Estimates, from a fitted model

Columns: ML-estimated electron work function [eV]; ML-estimated enthalpy of formation [eV/atom]; ML-estimated volume per atom [Å³]; ML-estimated shear modulus [GPa]
Ba(BiTe2)2 (R-3m): 4.79 -0.66 35.9 18
CH6NSnF3: 4.92 -0.97 10.12 8
Zr0.69B2Hf0.31: 4.18 -1.08 10.08 240
In1.92Se3Ga0.08: 5.08 -0.64 28.2 15
BaMnTeF: 3.64 -2.23 24.9 24
GdAs2: 3.89 -1.07 22.4 43
CuBi(PS3)2: 5.31 -0.33 21.4 18
GdBiTe: 4.49 -1.17 29.7 32
NdAg3Cl6: 5.24 -1.46 24.3 8
Mg0.9Se0.1: 3.65 -0.26 22.9 21
HoPt3B0.73Ge0.27: 4.56 -0.91 15.71 73
P2Ru2Au: 4.96 -0.39 14.86 70
Fe2AsSb4: 4.69 -0.12 20.3 61
CsLiCu3SnF12: 5.66 -2.42 14.35 21
MnCoBr2: 4.53 -0.81 22.7 13
NaCuN: 3.24 -0.04 14.72 29